ML estimates for real and hypothetical materials (not simulated directly)

1. lanthanum dysprosium oxide [#62]: ML-DFT (r2SCAN) ionic permittivity 30.4
2. BaGa2Se2S2 [Cccm]: ML-r²SCAN and r²SCAN+rVV10 ionic permittivity 3.77